| compound | functional | remark | formation energy per atom [eV/atom] |
|---|---|---|---|
| amorphous Sr49Hf41Ti10 oxide | ML-r2SCAN+rVV10 | a learned potential made the glass | -3.49 |